According to ML-r2SCAN with spin–orbit coupling, P34H26O4 [P-1, #2] has a valence-band spin-splitting coefficient α of 0.000 eV Å. At the ML-r2SCAN meta-GGA level, Ga4Pt2Sn5 [F-43m] shows a Fermi velocity v_F (rms) of 7.3 ×10⁵ m/s. According to ML-r2SCAN meta-GGA, a neutral F vacancy in GaF3 [Pm-3m] (F-rich) has a ΔE_f without atomic relaxation of 6 eV. According to ML-r2SCAN+rVV10 and r2SCAN, LaY3Ag4S8 [I-42d] has a hole polaron stabilization energy of 51 meV. According to ML-r2SCAN meta-GGA, LaAu4As3 [P4/mmm, #123] has a reflectivity (650 nm) of 54 %. At the ML-r2SCAN+rVV10 with HSE06 band edges level, NdOCl(001) covered by SrWO4(101) (remark: 4f levels left out) shows a conduction band lineup (SrWO4 measured from NdOCl) of 0.6 eV. According to ML-r2SCAN meta-GGA, NiIrZnGa [F-43m] has a density of states at the Fermi level of 0.42 per eV per atom. At the ML-r2SCAN+rVV10 level, Gd2PbAt2 [P-3m1, #164] shows a m_n* parallel to the (001) plane of 0.3 m₀.